Machine-learning estimates (not simulated directly)

Q: What does ML-r2SCAN+rVV10 with HSE06 band edges give for LuN(100) contacted by LuMg(100) (remark: this method failed a lab check)?
A: The Schottky barrier Φn is -0.23 eV.